Sn$_{3}$Pd$_{4}$MgSr$_{2}$ (space group P$\bar{4}$m2, no. 115); ML-DFT-r2SCAN; plasma frequency 4.54 eV
Y$_{8}$C$_{3}$Se$_{4}$S (space group R$\bar{3}$m, no. 166); ML-DFT-r2SCAN; plasma frequency 3.37 eV
Mn$_{2}$V$_{9}$ (space group Cmce, no. 64); ML-DFT-r2SCAN; plasma frequency 4.57 eV
AlMg$_{15}$Sr$_{11}$Ba$_{10}$ (space group P$\bar{3}$m1, no. 164); ML-DFT-r2SCAN; plasma frequency 1.75 eV
InZr$_{4}$Mg$_{7}$La$_{4}$Sr (space group Pmm2, no. 25); ML-DFT-r2SCAN; plasma frequency 1.99 eV
Al$_{10}$Ti$_{6}$Zr$_{5}$Mg$_{4}$ (space group Cmcm, no. 63); ML-DFT-r2SCAN; plasma frequency 1.72 eV
GaTa$_{2}$Hf (space group Cmcm, no. 63); ML-DFT-r2SCAN; plasma frequency 4.22 eV
ZrFe (space group Pm-3m); ML-DFT-r2SCAN; plasma frequency 4.02 eV
Cr2GaC (space group P63/mmc); ML-DFT-r2SCAN; plasma frequency 2.33 eV
Au$_{2}$AgY (space group Cmcm, no. 63); ML-DFT-r2SCAN; plasma frequency 4.61 eV
TaTi$_{5}$C$_{5}$ (space group C2/m, no. 12); ML-DFT-r2SCAN; plasma frequency 3.36 eV
Hf2Zr2CrSi2Ge (space group Amm2); ML-DFT-r2SCAN; plasma frequency 2.30 eV
Be$_{4}$Ni$_{3}$Si$_{2}$ (space group R3m, no. 160); ML-DFT-r2SCAN; plasma frequency 5.75 eV
MgZn$_{2}$Ti (space group P4/mmm, no. 123); ML-DFT-r2SCAN; plasma frequency 4.65 eV
Pd3Ba (space group I4/mmm); ML-DFT-r2SCAN; plasma frequency 2.45 eV
Th$_{8}$CP$_{3}$S$_{3}$ (space group R$\bar{3}$m, no. 166); ML-DFT-r2SCAN; plasma frequency 3.12 eV